a-MgSiO<sub>x</sub>N<sub>y</sub> (Mg:Si = 59:41, O:N = 63:37); ML-DFT-r2SCAN (remark: a learned potential made the glass); formation energy -2.2 eV/atom
K<sub>2</sub>Ca<sub>2</sub>Hf<sub>2</sub>O<sub>7</sub> (P-3); ML-DFT-r2SCAN; formation energy -3.2 eV/atom